Estimated by a model fitted to DFT

CuZn (110)/Ga-terminated Ti2GaC (0001) (211 MAX structure); ML-predicted r²SCAN+rVV10 (remark: this method has passed no lab check, and failed one on pairs that react); work of separation 2.62 J/m2
CrO2 (100) [P4_2/mnm] on ZnTe (100) [F-43m]; ML-predicted r²SCAN+rVV10 (remark: this method failed a lab check: work of separation); work of separation 0.9 J/m2
Bi2Ir2O7 (110) [Fd-3m] on Cu (110) [Fm-3m]; ML-predicted r²SCAN+rVV10; work of separation 2.48 J/m2
TiIr3 (100) [Pm-3m] on Pd2Ge (10-10) [P-62m]; ML-predicted r²SCAN+rVV10; work of separation 4.48 J/m2
HfSiO4 (100) [I4_1/amd] on CsF (110) [Fm-3m]; ML-predicted r²SCAN+rVV10; work of separation 0.78 J/m2
La2BiO2 (101) [I4/mmm] on Hf3Si2 (110) [P4/mbm]; ML-predicted r²SCAN+rVV10; work of separation 2.55 J/m2
Zr2Si (101) [I4/mcm] on LaZn (110) [Pm-3m]; ML-predicted r²SCAN+rVV10; work of separation 2.36 J/m2
HoHg (110) [Pm-3m] on Co2MnSi (211) [Fm-3m]; ML-predicted r²SCAN+rVV10; work of separation 2.85 J/m2
AlP (111)A [F-43m] on NaHoS2 (0001) [R-3m]; ML-predicted r²SCAN+rVV10; work of separation 0.81 J/m2
Co (110) [Fm-3m] on Os (10-11) [P6_3/mmc]; ML-predicted r²SCAN+rVV10; work of separation 5.32 J/m2
Co (0001) [P6_3/mmc] on NaN3 (11-20) [R-3m]; ML-predicted r²SCAN+rVV10 (remark: this method failed a lab check: work of separation); work of separation 0.53 J/m2
ScPt (111) [Pm-3m] on ScRh3 (100) [Pm-3m]; ML-predicted r²SCAN+rVV10; work of separation 3.81 J/m2